crystal, space group, theory, elastic tensor component C66 [GPa]
Y4GeIn3, Cm, ML-DFT-r2SCAN, 56
La6MgCo2, Immm, ML-DFT-r2SCAN, 14
ZrPd4Ag4, I4/mmm, ML-DFT-r2SCAN, 36
CdMgSi2As4, Pc, ML-r2SCAN+rVV10, 35
In2Rh2Al, P4/mbm, ML-DFT-r2SCAN, 59
Li3Cu2F7, I4/mmm, ML-DFT-r2SCAN, 32
GeNb2O6, C2/c, ML-DFT-r2SCAN, 55
Pt5FeNb4, P4/mmm, ML-DFT-r2SCAN, 58